These calculated values have been blurred a little, so none is exact

SiC (P63mc), Sn_Si + V_Si complex with charge -2, 4H, unpaired electrons: 2 by approximate HSE06 => hopping barrier for long-range diffusion (within the (0 0 1) plane) 3.15 eV